Crystal & Symmetry & Functional & Formation energy per atom [eV/atom] \\
\hline
AgZn$_2$GaSe$_4$ & I$\bar{4}$2m & ML-r²SCANh & -0.74 \\
Na2Mn3Cu4Sn3Se14 & R3m & ML-DFT (r2SCAN) & -0.57 \\
C$_{10}$H$_{10}$CuY$_2$S$_4$ & P$\bar{1}$ & ML-r²SCAN+rVV10 & -0.36 \\
TlCuPu$_2$S$_4$ & Cmcm & ML-DFT (r2SCAN) & -1.53 \\
Dy2Ti3O9 & P-1 & ML-DFT (r2SCAN) & -3.57 \\
GaGeAsS & R3 & ML-HSE06+D3 & -0.35 \\
La8P3OS4 & Imma & ML-r²SCAN+rVV10 & -2.31 \\
KAcN$_2$H$_2$ & R$\bar{3}$m & ML-DFT (PBEsol) & -0.63 \\
La$_3$AuGa & Cmcm & ML-DFT (r2SCAN) & -0.60 \\
Hf2Zn2N & P-1 & ML-DFT (r2SCAN) & -0.88 \\
Sr5Y2PuSe10 & C2/m & ML-DFT (r2SCAN) & -2.19 \\
Tl$_2$Pd$_3$(SeO$_3$)$_6$ & P$\bar{1}$ & ML-r²SCAN+U & -0.84 \\
Mg$_4$MnF$_{10}$ & R$\bar{3}$m & ML-r²SCAN+U & -3.64 \\
Rb2Mn3Se4 & Ibam & ML-r²SCAN+rVV10 & -1.21 \\
CuMgInTe$_3$ & Cm & ML-DFT (r2SCAN) & -0.57 \\
LaNi3 & P63/mmc & ML-DFT (r2SCAN) & -0.20 \\